According to an ML model of a dielectric-dependent hybrid with spin–orbit coupling, a SrZr0.25Hf0.75O3/PbHfO3 heterostructure, strained to KTaO3 (001) (remark: this method failed a lab check) has a conduction-band edge of PbHfO3 above that of SrZr0.25Hf0.75O3 of -1.97 eV.

According to ML-r²SCAN, a dilute P solute in Cr (Im-3m) has a ΔH_sol (elemental solute reference) of -0.10 eV.

At the ML model of a dielectric-dependent hybrid with spin–orbit coupling level, a SrSnO3/NaTaO3 heterostructure, strained to LaAlO3 (001) (remark: this method failed a lab check) shows a conduction-band edge of NaTaO3 above that of SrSnO3 of -0.20 eV.

At the ML-r²SCAN level, AgCuN2Sr4 (#115) shows an electrical resistivity at 300 K of 47 micro-ohm cm.